Estimates from a network trained on simulations for possibly hypothetical materials

Within ML-r²SCAN with HSE06 band edges, Mo on V's site in BiVO4 (space group I41/a) (remark: further charges may be stable) is found to have an ε(0/1-) − Ev of 3.26 eV.

Within ML-r²SCAN+rVV10 with HSE06 band edges, nitrogen replacing phosphorus in monoclinic CsRbAgP (space group P21/m, No. 11) (remark: further charges may be stable) is found to have an ε(0/1-) − Ev of 1.71 eV.